Rough figures, taken from calculations and perturbed at random.

For a system consisting of the vacancy-oxygen pair (v_{N}–O_{N}) in sinoite (N2OSi2) (remark: v_N can rearrange into a lower defect), the approximate PBE0 Eb for (O_{N}-v_{N})⁻¹ formed from O_{N}⁰ + v_{N}⁻¹ (positive = bound) is 1.76 eV.
For a selenium divacancy (v_{Se}–v_{Se}) in 2H-Se2W, approximate hybrid DFT (HSE06) gives the Eb for (v_{Se}-v_{Se})⁻¹ formed from v_{Se}⁻¹ + v_{Se}⁰ (positive = bound) as 0.68 eV.
Result for the silicon-scandium pair (Si_{Hf}–Sc_{Hf}) in ferroelectric orthorhombic HfO2, approximate hybrid DFT (HSE06) level, Eb for (Sc_{Hf}-Si_{Hf})⁻¹ formed from Sc_{Hf}⁻¹ + Si_{Hf}⁰ (positive = bound): about 0.07 eV.
[approximate hybrid DFT (HSE06)] The Eb for (In_{Si}-Pt_{Si})⁻¹ formed from In_{Si}⁻¹ + Pt_{Si}⁰ (positive = bound) for the platinum-indium pair (Pt_{Si}–In_{Si}) in Si is about 0.5 eV.
Here the Eb for Fermi energy at the conduction band edge (positive = bound) for the phosphorus-carbon pair (P_{Si}–C_{O}) in low quartz (O2Si) (remark: C_O–P_Si(-1) is lower with its parts further apart) is given by approximate hybrid DFT (HSE06) as about -0.68 eV.
Density functional theory with approximate hybrid DFT (HSE06) puts the Eb for (Be_{Ga}-Ti_{Ga})⁺¹ formed from Be_{Ga}⁰ + Ti_{Ga}⁺¹ (positive = bound) for the titanium-beryllium pair (Ti_{Ga}–Be_{Ga}) in beta-Ga2O3 (C2/m, monoclinic) at about -0.12 eV.
According to approximate DFT (r2SCAN), the Eb for (C_{i}-C_{i})⁺¹ formed from C_{i}⁰ + C_{i}⁺¹ (positive = bound) for the carbon-carbon pair (C_{i}–C_{i}) in diamond (C) equals 5.97 eV.
For the nitrogen-carbon pair (N_{O}–C_{O}) in beta-Ga2O3 (C2/m, monoclinic) (remark: C_O–N_O(+4) may not be converged; the host may rearrange around C_O–N_O(+4); C_O(+5) may not be converged), the Eb for Fermi level at the host's own trapped hole's level (positive = bound) expected from approximate hybrid DFT (HSE06) is about -3.14 eV.
